Predictions of a model fitted to DFT for materials that may not exist (not calculations).

- Cu₈GaMg₈Sn₇ [F4̄3m, no. 216]: ML-DFT (r2SCAN) elastic constant C44 43 GPa
- BFe₆Ga₂ [P6₃mc, no. 186]: ML-DFT (r2SCAN) bulk modulus (K) 158 GPa
- In₀.₂₅Ga₀.₇₅As₀.₆₈₇₅Sb₀.₃₁₂₅/In₀.₅Ga₀.₅As₀.₉₃₇₅P₀.₀₆₂₅ heterostructure, pseudomorphic on InP(001): ML-HSE06 + SOC predicted band gap E_g of In₀.₅Ga₀.₅As₀.₉₃₇₅P₀.₀₆₂₅ 0.7 eV
- AsBaCdSbSr [Cmc2₁, no. 36]: ML-r2SCAN and r2SCAN+rVV10 highest LO frequency of the IR-active modes 191 cm-1
- AsBaPd₃SnZr₃ [P4/nmm, no. 129]: ML-DFT (r2SCAN) Poisson's ratio σ 0.32
- AgFeInPt₄Sc₃ [C2, no. 5]: ML-DFT (r2SCAN) R at the reflectance dip 43 %
- I₂O₅Sr₄ [P2₁, no. 4]: ML-r2SCAN shifted to the HSE06 gap theoretical maximum power conversion efficiency of a 0.5 μm thick solar cell from direct absorption 0 %
- Cu₅O₁₀V₂ [P3̄m1, no. 164]: ML-r2SCAN+U universal anisotropy 1.3
- Co₂Ho₂Rh [Immm, no. 71]: ML-DFT (r2SCAN) average sound velocity 2.1 km s⁻¹
- IrMg₆Ru₅ [Immm, no. 71]: ML-DFT (r2SCAN) real part ε_1 of the complex permittivity for 633 nm light -7
- AlNbO4 [C2/m], at 300 K: ML-DFT (r2SCAN) phonon thermal conductivity parallel to c 14 W/m·K
- Ba2Hf2MgIrN2 [F-43m]: ML-r2SCAN+rVV10 reflectance dip wavelength 532 nm